Estimates, from a fitted model

ML-estimated mean atomic volume [Å³]:
CsBeAs3O9 15.27
Mg5NiO6 9.29
Cd2H11C6Br2Cl5O3 14.87
monoclinic Ga6H2ICl3 [P2_1/c] 23.9
orthorhombic CsBCO3F2 [Pnma] 15.49
NiAsGeH3O4 11.23
NiH4C6TeN2Cl2 14.25
GdInTeS6 23.8